Values estimated by a neural network for possibly hypothetical materials:

According to ML-rev-vdW-DF2, Sn2SbTe5As2(13-1) surface [No. 12] has a γ_surf of 0.28 J m⁻².

According to ML-r2SCAN, Fe8CuGa7Te8O48(11-1) surface [No. 5] has a γ_surf of 1.04 J m⁻².

At the ML-r2SCAN level, garnet Li3Nd3Te2O12(211) surface shows a γ_surf of 1.49 J m⁻².

At the ML-r2SCAN level, the (0001) surface of Ti2V2ZnO8 [R-3] shows a γ_surf of 0.85 J m⁻².

At the ML-r2SCAN level, Zn(OH)2·H2O(1-10) surface [No. 1] shows a γ_surf of 0.39 J m⁻².

According to ML-r²SCAN+rVV10, Cs2Te2S(021) surface [No. 9] has a γ_surf of 0.27 J m⁻².

At the ML-r2SCAN level, the (001) surface of BaZr2S4 [Cmcm] shows a γ_surf of 0.61 J m⁻².

According to ML-r²SCAN+rVV10, a (121) slab of Li2CdHfF8 (lithium cadmium hafnium fluoride) [No. 82] has a γ_surf of 0.71 J m⁻².